Neural-network predictions for materials that may not exist

formula	space group	system	theory	remark	result
amorphous Ta70P30 oxide	-	-	ML-r²SCAN+rVV10	a learned potential made the glass	density (d) 5.89 g/cm^3
Au5In7	C2/m	-	ML-DFT (r2SCAN)	-	predicted Eg 0.00 eV
KTlAl2As4S10	P1	-	ML-DFT (r2SCAN)	-	predicted Eg 2.28 eV
Cs2InICl8(100) surface	P2_1/m	-	ML-DFT (r2SCAN)	-	surface energy γ 0.10 J m⁻²
Sr3Zn/amorphous HfO2 stack	-	-	ML-DFT (r2SCAN)	a learned potential made the glass; this method failed a lab check	effective work function (EWF) 3.23 eV
SrIr(SiO4)2	C2/m	-	ML-DFT (r2SCAN)	-	CBM effective mass 4.0 m₀
Mg2GeO4	P4122	-	ML-DFT (r2SCAN)	-	εs 8.2
ordered CdTe0.25Se0.75	P-43m	point defect F_Te	ML-hybrid DFT (HSE06)	further charges may be stable	E(0/1+) - E_VBM 1.41 eV
Fm-3m KCl(100) on Pmn21 Cu2CdGeSe4(010)	-	-	ML-r²SCAN+rVV10 with HSE06 band edges	-	valence band step from Cu2CdGeSe4 to KCl -2.45 eV
V2Ag6TeAsPd6	I-4m2	-	ML-DFT (r2SCAN)	-	shear modulus of elasticity 33.1 GPa
ordered MgTe0.25Se0.75	P-43m	Mg vacancy diffusion, ion charge: 2, path: the easiest	ML-HSE06 on a learned potential's paths	-	migration barrier 0.72 eV
MgNF	P-3m1	-	ML-r²SCAN+rVV10 and HSE06	-	high-frequency dielectric constant 2.63
crystalline VN/amorphous HfO2 stack, with 2 interfacial O atoms per nm²	-	-	ML-DFT (r2SCAN)	a learned potential made the glass	rigid work of separation 2.94 J m⁻²
Zr8InBiAs2N4	Pm	-	ML-DFT (r2SCAN)	-	E_form -1.35 eV per atom
Ta2AlC (0001) on top of NaH (100)	-	-	ML-r²SCAN+rVV10	this method failed a lab check	work of separation 1.19 J m⁻²
Mn5Au	C2/m	-	ML-DFT (r2SCAN)	-	unscreened plasma frequency 3.72 eV
sodalite-type Mg4P6N12S	-	point defect S_i	ML-DD-RSH-CAM	further charges may be stable	E(0/1+) - E_VBM 1.76 eV
Yb3ScZn2Ni3	C2/m	-	ML-DFT (r2SCAN)	-	shear modulus of elasticity 26.6 GPa
Pd(001) on Ti-ended CaTiO3(010) (orthorhombic perovskite structure)	-	-	ML-r²SCAN+rVV10 with HSE06 band edges	-	Schottky barrier to the conduction band 1.00 eV
amorphous Y85In15 oxide	-	-	ML-r²SCAN+rVV10	a learned potential made the glass	density (d) 5.35 g/cm^3
In2O	Pa-3	-	ML-DFT (r2SCAN)	-	predicted Eg 0.00 eV
ZnFeON	Pmc2_1	-	ML-DFT (r2SCAN)	-	αV/3 at 300 K 4.3 ppm/°C
amorphous Cu67Co28Ta5	-	-	ML-DFT (r2SCAN)	a learned potential made the glass	density (d) 9.60 g/cm^3
amorphous Mg66Al29Mn5 oxide	-	-	ML-DFT (r2SCAN)	a learned potential made the glass	formation energy per atom -2.88 eV per atom